Machine-learning estimates, not calculations

Calculations on cubic NbC(100) covered by cubic ScS(100) with surrogate r2SCAN+rVV10 yield a work of separation W_sep of 1.27 J/m2.
Calculations on cubic SrF2(111) covered by hexagonal Sc5Si3(0001) with surrogate r2SCAN+rVV10 (remark: this method failed a lab check: work of separation) yield a work of separation W_sep of 0.81 J/m2.
With surrogate r2SCAN+rVV10, we obtain for Pd(111) on top of YVO4(110) (zircon structure) (remark: this method failed a lab check: a work of adhesion's change between two substrates) a work of separation W_sep of 0.89 J/m2.
Calculations on δ-Ni2Si(100) covered by cubic LaSn3(110) with surrogate r2SCAN+rVV10 yield a work of separation W_sep of 2.55 J/m2.
Calculations on orthorhombic AlO2H(100) covered by tetragonal Nb5Se4(110) with surrogate r2SCAN+rVV10 (remark: this method failed a lab check: work of separation) yield a work of separation W_sep of 0.42 J/m2.
With surrogate r2SCAN+rVV10, we obtain for Cmcm ScGe2(010) on F-43m TiPtGe(100) (remark: this method failed a lab check: work of separation) a work of separation W_sep of 2.67 J/m2.
With surrogate r2SCAN+rVV10, we obtain for cubic Ir(110) covered by orthorhombic Pd3Te2(010) a work of separation W_sep of 3.6 J/m2.
Calculations on tetragonal PbF4(001) covered by cubic TiRu(100) with surrogate r2SCAN+rVV10 (remark: this method failed a lab check: work of separation) yield a work of separation W_sep of 8.01 J/m2.
With surrogate r2SCAN+rVV10, we obtain for R-3m PtCoO2(01-12) on Cmcm LaRh(111) a work of separation W_sep of 2.65 J/m2.
Calculations on Cmcm Hf3AlN(001) on Pnnm FeP2(010) with surrogate r2SCAN+rVV10 (remark: this method failed a lab check: work of separation) yield a work of separation W_sep of 3 J/m2.
Calculations on orthorhombic Pd2B(101) covered by tetragonal Ta2Ni(110) with surrogate r2SCAN+rVV10 yield a work of separation W_sep of 4.65 J/m2.
With surrogate r2SCAN+rVV10, we obtain for Pt(111) on MoSi2(101) (molybdenum disilicide structure) (remark: this method has passed no lab check, and failed one on pairs that react) a work of separation W_sep of 4.53 J/m2.
With surrogate r2SCAN+rVV10, we obtain for Fm-3m Ac(110) on Fd-3m C(110) (remark: this method failed a lab check: work of separation) a work of separation W_sep of 2.59 J/m2.
With surrogate r2SCAN+rVV10, we obtain for trigonal CaO2H2(0001) covered by β-TeO3(0001) a work of separation W_sep of 0.79 J/m2.
Calculations on hexagonal WB2(10-12) covered by hexagonal NbN(10-12) with surrogate r2SCAN+rVV10 yield a work of separation W_sep of 3.74 J/m2.
Calculations on rhombohedral TlErS2(0001) covered by antifluorite Rh2P(111) with surrogate r2SCAN+rVV10 (remark: this method failed a lab check: work of separation) yield a work of separation W_sep of 0.69 J/m2.
With surrogate r2SCAN+rVV10, we obtain for orthorhombic Sc2S3(001) covered by body-centered tetragonal In(101) (remark: this method failed a lab check: work of separation) a work of separation W_sep of 0.63 J/m2.
With surrogate r2SCAN+rVV10, we obtain for TiAl(101) on top of BN(0001) (layered boron nitride structure) (remark: this method failed its lab check) a work of separation W_sep of 0.29 J/m2.
Calculations on P-6m2 NbN(10-11) on P63/mmc Mg(0001) with surrogate r2SCAN+rVV10 yield a work of separation W_sep of 2.33 J/m2.
With surrogate r2SCAN+rVV10, we obtain for cubic CaSe(100) covered by orthorhombic Cu3Sn(001) (remark: this method failed a lab check: work of separation) a work of separation W_sep of 0.64 J/m2.
With surrogate r2SCAN+rVV10, we obtain for orthorhombic ZrPtGe(100) covered by cubic Ba3SnO(110) a work of separation W_sep of 1.96 J/m2.
With surrogate r2SCAN+rVV10, we obtain for Ir(111) on top of Sn-terminated Zr2SnC(0001) (211 MAX structure) (remark: this method has passed no lab check, and failed one on pairs that react) a work of separation W_sep of 3.81 J/m2.
With surrogate r2SCAN+rVV10, we obtain for Fddd TiSi2(001) on I4/mmm La2O2Te(103) (remark: this method failed a lab check: work of separation) a work of separation W_sep of 1.3 J/m2.
Calculations on Ni(111) on top of Ga2O3(100) (β-gallia structure) with surrogate r2SCAN+rVV10 (remark: this method failed a lab check: a work of adhesion's change between two substrates) yield a work of separation W_sep of 1.25 J/m2.